Predictions of a model fitted to DFT for materials that may not exist:

[ML-HSEsol] RbBeSn₄As₅ (space group #122): static dielectric constant κ = 14.4
[ML-DFT-r2SCAN] CuGaGeS₄ (space group #82): static dielectric constant κ = 9.2
[ML-DFT-r2SCAN] SrPbSi₂O₆ (space group #63): static dielectric constant κ = 10.4
[ML-r2SCAN and r2SCAN+rVV10] LiGeTaO5 (space group P21/c): static dielectric constant κ = 14.4
[ML-DFT-r2SCAN] Th2Zn3Cd4P2S6O2 (space group P-4m2): static dielectric constant κ = 14.3
[ML-r2SCAN0] HoLuF₆ (space group #225): static dielectric constant κ = 5.26
[ML-r2SCAN+U and HSE06] Sr₃FeRhO₆ (space group #15): static dielectric constant κ = 13.7
[ML-DFT-HSE06] CaAgF₃ (space group #161): static dielectric constant κ = 7.9
[ML-r2SCAN and r2SCAN+rVV10] BaC₂F₆ (space group #12): static dielectric constant κ = 4.85
[ML-DFT-r2SCAN] KSb(SO₄)₂ (space group #14): static dielectric constant κ = 12.0
[ML-DFT-r2SCAN] SrSnSi₃O₉ (space group #188): static dielectric constant κ = 7.2
[ML-DFT-r2SCAN] cesium metaniobate (space group #160): static dielectric constant κ = 20.9
[ML-r2SCAN+U, with HSE06's ε∞] CoMoO₂(OH)₂ (space group #4): static dielectric constant κ = 9.9
[ML-DFT-r2SCAN] Rb2UO4 (space group I4/mmm): static dielectric constant κ = 11.2
[ML-DFT-r2SCAN] Sr14TaBe2Ir7O40 (space group P1): static dielectric constant κ = 21.0
[ML-r2SCAN and r2SCAN+rVV10] VGaSiHSe6 (space group C2/c): static dielectric constant κ = 9.2